Estimated by a model fitted to DFT

Task: estimate the estimated DFT-HSE06 result for Be on Hf's site next to C on O's site in monoclinic HfO2 in P21/c (remark: shallow levels aren't counted).
Answer: transition level ε(2+/0) measured from the VBM 3.51 eV

Task: estimate the ML-predicted DFT-HSE06 result for the potassium-titanium pair (K_i–Ti_Ga) in zinc-blende GaAs (remark: shallow levels aren't counted).
Answer: transition level ε(2+/+) measured from the VBM 0.36 eV

Q: What does estimated DFT-HSE06 give for the lutetium-gallium pair (Lu_Y–Ga_Y) in cubic Y2O3 in Ia-3 (remark: shallow levels aren't counted)?
A: The transition level ε(0/2-) measured from the VBM is 5.03 eV.

Q: What does ML-predicted DFT-HSE06 give for Ca on Ti's site next to Sb on Ti's site in rutile TiO2 in P42/mnm (remark: shallow levels aren't counted)?
A: The transition level ε(+/-) measured from the VBM is 0.51 eV.

Task: estimate the ML-DFT-HSE06 result for an interstitial vanadium atom neighboring a substitutional platinum dopant in c-Si (remark: shallow levels aren't counted).
Answer: transition level ε(2+/+) measured from the VBM 0.04 eV

Q: What does surrogate DFT-HSE06 give for the beryllium-lithium pair (Be_i–Li_Ga) in monoclinic Ga2O3 (remark: shallow levels aren't counted)?
A: The transition level ε(2+/+) measured from the VBM is 0.37 eV.

Task: estimate the ML-DFT-HSE06 result for the lithium-hafnium pair (Li_B–Hf_B) in cubic BN (remark: shallow levels aren't counted).
Answer: transition level ε(+/0) measured from the VBM 0.84 eV

Q: What does ML-estimated DFT-HSE06 give for the chromium-vacancy pair (Cr_i–V_Al) in theta-Al2O3 (remark: shallow levels aren't counted)?
A: The transition level ε(0/-) measured from the VBM is 2.5 eV.

Q: What does ML-estimated DFT-HSE06 give for Sb on Hf's site next to a vacancy of O in HfZrO4 in Pc (an ordered alloy) (remark: shallow levels aren't counted)?
A: The transition level ε(3+/+) measured from the VBM is 3.03 eV.

Task: estimate the ML-predicted DFT-HSE06 result for the magnesium-chlorine pair (Mg_C–Cl_Si) in 4H-SiC in P6_3mc (remark: shallow levels aren't counted).
Answer: transition level ε(2+/+) measured from the VBM 0.63 eV

Task: estimate the ML-DFT-HSE06 result for the chromium-phosphorus pair (Cr_i–P_N) in wurtzite GaN in P6_3mc (remark: shallow levels aren't counted).
Answer: transition level ε(3+/2+) measured from the VBM 0.66 eV

Task: estimate the estimated DFT-HSE06 result for B on Si's site next to Y on Si's site in α-quartz SiO2 in P3221 (remark: shallow levels aren't counted).
Answer: transition level ε(+/0) measured from the VBM 1.06 eV

Task: estimate the ML-DFT-HSE06 result for the selenium-lanthanum pair (Se_O–La_Zr) in monoclinic ZrO2 in P2_1/c (remark: shallow levels aren't counted).
Answer: transition level ε(3+/+) measured from the VBM 1.1 eV

Q: What does estimated DFT-HSE06 give for Se on O's site next to a vacancy of O in MgO in Fm-3m (remark: shallow levels aren't counted)?
A: The transition level ε(3+/2+) measured from the VBM is 0.34 eV.

Task: estimate the ML-predicted DFT-HSE06 result for the hydrogen-niobium pair (H_i–Nb_In) in c-In2O3 (remark: shallow levels aren't counted).
Answer: transition level ε(3+/+) measured from the VBM 2.57 eV

Task: estimate the ML-predicted DFT-HSE06 result for the oxygen-aluminum pair (O_Si–Al_Si) in hafnon (HfSiO4) (remark: shallow levels aren't counted).
Answer: transition level ε(2+/+) measured from the VBM 0.11 eV

Q: What does surrogate DFT-HSE06 give for the tungsten-silicon pair (W_Al–Si_Al) in wurtzite AlN (remark: shallow levels aren't counted)?
A: The transition level ε(-/2-) measured from the VBM is 5.5 eV.

Q: What does ML-DFT-HSE06 give for the sulfur-copper pair (S_Te–Cu_Zn) in ZnTe in F-43m (remark: shallow levels aren't counted)?
A: The transition level ε(0/-) measured from the VBM is 0.29 eV.